According to ML-r2SCAN shifted to the HSE06 gap, SrHf15O31 (P1, no. 1) has a real part of the complex refractive index at 589 nm of 2.08.

According to ML-r2SCAN shifted to the HSE06 gap, CaPdPtSe4O12 (P-1, no. 2) has a real part of the complex refractive index at 589 nm of 2.02.